Surrogate-model predictions for known or invented materials (not calculations)

With ML-r2SCAN, we obtain for Fe5IrB2 (I4/mcm) an incompressibility of 211 GPa.

With ML-r2SCAN+rVV10, we obtain for PtGeTe4 (C2/m) an incompressibility of 50 GPa.

With ML-r2SCAN+U, we obtain for SrCuO2 (P42/mmc) an incompressibility of 121 GPa.

Calculations on Ba4MgCu2Pt (Amm2) with ML-r2SCAN+rVV10 yield an incompressibility of 21 GPa.

Calculations on La2Zr7Ge8N18 (I4mm) with ML-r2SCAN yield an incompressibility of 160 GPa.

Calculations on Mg5CBi2 (I-4m2) with ML-r2SCAN+rVV10 yield an incompressibility of 53 GPa.

Calculations on RhInGe (P-62m) with ML-r2SCAN yield an incompressibility of 127 GPa.

With ML-r2SCAN+U, we obtain for NaTlRhMo2O3(PO4)3 (Pmn21) an incompressibility of 85 GPa.

With ML-r2SCAN, we obtain for SrRh2Cu4 (I4/mmm) an incompressibility of 124 GPa.

Calculations on LaBiV2O8 (I-4) with ML-r2SCAN yield an incompressibility of 131 GPa.

Calculations on Si2GeTeP4 (P-1) with ML-r2SCAN+rVV10 yield an incompressibility of 30 GPa.

Calculations on BCrTe2 (P-3m1) with ML-r2SCAN+rVV10 yield an incompressibility of 48 GPa.